{"compound": "CsTa5O13", "space_group": "Pbcm", "method": "ML-r²SCAN", "mean electron mass [m_e]": 1.72}
{"compound": "Ca2InSbN", "space_group": "P4/mmm", "method": "ML-r²SCAN", "energy of formation [eV/atom]": -0.84}
{"compound": "β-AlIn0.25Ga0.75O3/β-(Al0.75In0.25)2O3 heterostructure, strained to β-In0.25Ga1.75O3 (001)", "method": "an ML model of a dielectric-dependent hybrid + SOC", "remark": "this method failed a lab check", "hole barrier from the first layer into the second [eV]": 0.17}
{"compound": "PbSrMnO3", "space_group": "Pnma", "system": "(210) surface", "method": "ML-r²SCAN", "ionization energy [eV]": 3.73}
{"compound": "ZrGa2 in contact with AlP(001)", "method": "ML-r²SCAN", "interface energy [J/m²]": 0.82}
{"compound": "TaTe3", "space_group": "Cmcm", "method": "ML-r²SCAN", "phonon-limited resistivity at 300 K [μΩ cm]": 61}
{"compound": "Ni5Ru3(221) slab", "space_group": "Cmmm", "method": "ML-r²SCAN", "work function [eV]": 5.06}
{"compound": "hexagonal Y5Ge3(10-10)/cubic Y3Al5O12(110) interface", "method": "ML-r²SCAN+rVV10 with HSE06 band edges", "remark": "this method failed a lab check", "electron barrier [eV]": 1.25}